monolayer SnSe2 on Rh(111) | ML-r2SCAN+rVV10 | work per unit area to rigidly separate the interface: 3.25 J m⁻²
monolayer GaS in contact with PtTe | ML-r2SCAN+rVV10 | work per unit area to rigidly separate the interface: 0.26 J m⁻²
monolayer GeSe on IrTe2 | ML-r2SCAN+rVV10 | work per unit area to rigidly separate the interface: 0.40 J m⁻²
monolayer PtSe2 in contact with Rh(100) | ML-r2SCAN+rVV10 | work per unit area to rigidly separate the interface: 1.95 J m⁻²
monolayer WSi2N4 in contact with Ta(111) | ML-r2SCAN+rVV10 | work per unit area to rigidly separate the interface: 0.53 J m⁻²
monolayer Sb2Te3 on NiSi2(110) | ML-r2SCAN+rVV10 | work per unit area to rigidly separate the interface: 0.56 J m⁻²
monolayer GaTe in contact with Nb2CS2 | ML-r2SCAN+rVV10 | work per unit area to rigidly separate the interface: 0.27 J m⁻²
monolayer WSSe (S side down) in contact with PdBi2 | ML-r2SCAN+rVV10 | work per unit area to rigidly separate the interface: 0.35 J m⁻²
monolayer α-In2Se3 (tetrahedral In down) in contact with Cu(100) | ML-r2SCAN+rVV10 | work per unit area to rigidly separate the interface: 0.85 J m⁻²
monolayer MoSe2 in contact with Pb(100) | ML-r2SCAN+rVV10 | work per unit area to rigidly separate the interface: 0.38 J m⁻²
monolayer MoSi2N4 on As(0001) | ML-r2SCAN+rVV10 | work per unit area to rigidly separate the interface: 0.26 J m⁻²
monolayer PtTe2 in contact with Cr(110) | ML-r2SCAN+rVV10 | work per unit area to rigidly separate the interface: 2.00 J m⁻²